ML estimates.

- amorphous In0.8N0.2O1.7 on GaN: ML-r2SCAN with hybrid band edges (remark: a learned potential made the glass; this method failed a lab check) electron barrier -1.1 eV
- a-YO0.33N0.78/4H-SiC interface: ML-r2SCAN with hybrid band edges (remark: a learned potential made the glass; this method failed a lab check) electron barrier -0.8 eV
- a-Ti0.6Mg0.4O1.16N0.29/Si interface: ML-r2SCAN with hybrid band edges (remark: a learned potential made the glass; this method failed a lab check) electron barrier 0.3 eV
- a-Be0.7Y0.3O1.15/Si interface: ML-r2SCAN with hybrid band edges (remark: a learned potential made the glass; this method failed a lab check) electron barrier 2.3 eV
- a-Zr0.7Dy0.3O1.85/InAlAs2 interface: ML-r2SCAN with hybrid band edges (remark: a learned potential made the glass; this method failed a lab check; 4f levels left out) electron barrier 1.5 eV
- amorphous Si0.8Sr0.2O1.8 on Ge: ML-r2SCAN with hybrid band edges (remark: a learned potential made the glass; this method failed a lab check) electron barrier 3.8 eV
- a-BeZrO3/GaN interface: ML-r2SCAN with hybrid band edges (remark: a learned potential made the glass; this method failed a lab check) electron barrier 1.8 eV
- a-Nb2Sr2O7/4H-SiC interface: ML-r2SCAN with hybrid band edges (remark: a learned potential made the glass; this method failed a lab check) electron barrier -0.2 eV
- a-PTaO5/GaN interface: ML-r2SCAN with hybrid band edges (remark: a learned potential made the glass; this method failed a lab check) electron barrier 2.1 eV
- a-La0.7Ti0.3O1.65/GaN interface: ML-r2SCAN with hybrid band edges (remark: a learned potential made the glass; this method failed a lab check) electron barrier 1.7 eV
- amorphous Be0.5Zr0.5O1.09N0.27 on GaN: ML-r2SCAN with hybrid band edges (remark: a learned potential made the glass; this method failed a lab check) electron barrier 1.2 eV
- a-Hf0.7Y0.3O1.85/Ge interface: ML-r2SCAN with hybrid band edges (remark: a learned potential made the glass; this method failed a lab check) electron barrier 2.7 eV
- a-Zr0.6Si0.4O1.71N0.19/3C-SiC interface: ML-r2SCAN with hybrid band edges (remark: a learned potential made the glass; this method failed a lab check) electron barrier 2.2 eV
- a-Be2Al2O5/GaN interface: ML-r2SCAN with hybrid band edges (remark: a learned potential made the glass; this method failed a lab check) electron barrier 2.8 eV
- a-HfSiO4/ML WS2 interface: ML-r2SCAN with hybrid band edges (remark: a learned potential made the glass; this method failed a lab check) electron barrier 2.1 eV
- a-Ca0.7Nb0.3O1.45/4H-SiC interface: ML-r2SCAN with hybrid band edges (remark: a learned potential made the glass; this method failed a lab check) electron barrier -0.4 eV